C10H18V2N2S12 (space group C2); ML-r2SCAN+rVV10; DOS effective mass m_d* of the conduction band: 8.1 mₑ
BaHg2S3 (space group I4mm); ML-r2SCAN+rVV10; DOS effective mass m_d* of the conduction band: 0.32 mₑ